Calculated results with some random noise added

Compound	Symmetry	Case	Theory	Remark	Result
monoclinic HfO2	P21/c	N_O-H_i pair	approximate HSE06	-	transition level above valence band (+2/0) 2.21 eV
ZrSiO4	I41/amd	interstitial C carrying total charge -2, zircon-type	approximate r2SCAN	-	activation energy for migration (along [1 0 0]) 1.71 eV
quartz (SiO2)	P3221	C on Si's site next to interstitial K	approximate HSE06	the host may rearrange around C_Si–K_i(-1); some electrons of C_Si(-2) may be the host's own; the host may rearrange around C_Si(-2); the host may rearrange around K_i(-1)	pair binding energy for a Fermi level at the conduction band's bottom 1.65 eV
zinc-blende GaP	-	silicon substituting for gallium beside silicon substituting for gallium	approximate HSE06	-	defect-pair binding energy for Si_Ga(+1) + Si_Ga(+1) + 2 e⁻ → Si_Ga–Si_Ga(0) 0.33 eV
diamond	-	boron substituting for carbon next to silicon on the carbon site	approximate HSE06	-	binding energy for all-neutral constituents 0.57 eV
β-Si3N4	P63/m	one C atom in place of a host Si atom next to the O interstitial	approximate HSE06	C_Si–O_i(-4) can rearrange into a lower defect; some electrons of C_Si–O_i(-4) may be the host's own; C_Si–O_i(-4) may not be converged; C_Si–O_i can rearrange into a lower defect	-2/-4 level relative to the VBM 5.58 eV
zinc-blende InP	-	1NN complex of the In vacancy with a single N atom replacing P	approximate HSE06	N_P–v_In(+1) can rearrange into a lower defect; the host may rearrange around N_P–v_In(+1); N_P–v_In can rearrange into a lower defect; v_In(0) can rearrange into a lower defect; the host may rearrange around v_In(0); v_In can rearrange into a lower defect	binding energy associated with N_P(0) + v_In(0) + h⁺ → N_P–v_In(+1) 1.23 eV
α-Al2O3	-	Mg_Al-Zr_Al pair	approximate HSE06	-	binding energy associated with Mg_Al(0) + Zr_Al(+1) → Mg_Al–Zr_Al(+1) 0.48 eV